Within ML-r2SCAN+rVV10 with HSE06 band edges, a selenium-site vacancy in CsAl2Se3 (space group Pnma) (remark: further charges may be stable) is found to have a (+1/0) defect level above the top of the valence band of 1.27 eV. Y2Sb3Ir3S14O (space group P21) was studied in ML-r2SCAN+rVV10, where its effective mass of holes equals 1.82 mₑ. YAuGa (space group P63/mmc) was studied in ML-r²SCAN, where its formation enthalpy equals -0.89 eV atom⁻¹. Within ML-r²SCAN, SrY2Mg5P6 (space group P-3m1) is found to have an electronic contribution to the dielectric constant from r2SCAN of 8.1. Within ML-r2SCAN+rVV10 with HSE06 band edges, a tetragonal HfSiO4(100)/hexagonal CdSe(10-10) heterostructure is found to have a band offset VBM(HfSiO4) − VBM(CdSe) of -3.16 eV. Ga2Ge2O4(NO3)2(O2) (space group C2) was studied in ML-r2SCAN+rVV10, where its predicted band gap Eg equals 3.53 eV. the (111) Y16Si15Se surface (space group Fm-3m) was studied in ML-r²SCAN, where its surface energy γ equals 1.13 J m⁻². RuSb on Ge(110) was studied in ML-r²SCAN, where its interface energy E_int equals 0.42 J m⁻².